Task: estimate the ML-HSE06 result for BaInSiAgF10 (R-3).
Answer: ε_inf 2.2

Task: estimate the ML-r2SCAN result for magnesium phosphate(110) (P21/c).
Answer: VBM depth below vacuum 7.1 eV